Approximate values from a learned model for known or invented materials (not simulated directly)

At the ML-r²SCAN and HSE06 level, MnVF<sub>4</sub> (P2<sub>1</sub>/c, no. 14) shows a linear birefringence of 0.020.
At the ML-r²SCAN level, WMoF<sub>4</sub> (Cmc2<sub>1</sub>, no. 36) shows an E<sub>coh</sub> per atom of 5.05 eV atom⁻¹.